Formula, Symmetry, System, Functional, Remark, Result
Ca2Rh5B2Sb, Pmma, -, ML-r²SCAN, -, bulk modulus 161 GPa
InGaAs (In content 31.25%)/AlAsSb (Sb content 81.25%) heterostructure (substrate: In0.375Al0.625As(001)), -, -, ML-HSE06 + spin-orbit coupling, this method failed a lab check, hole barrier from the first layer into the second -0.3 eV
KInSe2, P21/c, -, ML-HSE06, -, estimated band gap 2.4 eV
Sc3In on a CdZnTe2(110) substrate, -, -, ML-r²SCAN with HSE06 band edges, this method failed a lab check, electron barrier 0.2 eV
InGaAs (In content 12.5%)/GaAsP (P content 50%) heterostructure (substrate: GaAs(001)), -, -, ML-HSE06 + spin-orbit coupling, this method failed a lab check, electron barrier from the first layer into the second 0.4 eV
NbZn3 on a GaP(100) substrate, -, -, ML-r²SCAN, -, interface energy 0.9 J/m²
Si0.98Y0.02O1.14N0.56 glass, -, -, ML-HSE06, a learned potential made the glass, estimated gap with tail states 4.6 eV
Sc2Si2O7(110)–Ni(001) interface, -, -, ML-r²SCAN+rVV10 with HSE06 band edges, -, electron barrier 2.0 eV
SrBaF4, R-3m, at 300 K, ML-r²SCAN, -, isotopically pure lattice thermal conductivity 5 W/(m K)
BeAl2O4(101)–Fe(110) interface, -, -, ML-r²SCAN+rVV10, this method failed a lab check, work of separation 1.7 J/m²
monolayer Bi2Te3 on Sn(100), -, -, ML-r²SCAN+rVV10 with HSE06 band edges, this method failed a lab check, electron barrier -0.6 eV
MoRu7, P-6m2, "V(Mo)[0] center, Mo-rich regime", ML-r²SCAN, -, defect formation energy 3.4 eV
TaN(10-10) [P-62m]/pyrite-type PdAs2(111) interface, -, -, ML-r²SCAN+rVV10, this method failed a lab check, work of separation 3.2 J/m²
FePtF6, R-3, -, ML-r²SCAN+U and HSE06, -, static permittivity 5.4
Tb3Mn7Fe12C4, P1, (012) surface, ML-RPBE, -, adsorption energy of O by RPBE -1.8 eV
HfNi2Ga on a Si(111) substrate, -, -, ML-r²SCAN, -, interface energy 0.0 J/m²